{"compound": "cadmium arsenate", "space_group": "P2₁/c", "system": "C-on-O substitution (C(O))", "method": "ML-hybrid DFT (HSE06)", "remark": "further charges may be stable", "(0/1+) defect level above the top of the valence band [eV]": 3.12}
{"compound": "Zn₁₀Ag₅Pd₉", "space_group": "P4/m", "method": "ML-DFT (r2SCAN)", "predicted Eg [eV]": 0.00}
{"compound": "TlBi₇Ge₆O₂₄", "space_group": "Pca2₁", "method": "ML-DFT (r2SCAN)", "static dielectric constant ε0": 26.5}
{"compound": "LuSiTaO6", "space_group": "Pc", "method": "ML-hybrid DFT (HSE06)", "ion-clamped dielectric constant": 3.94}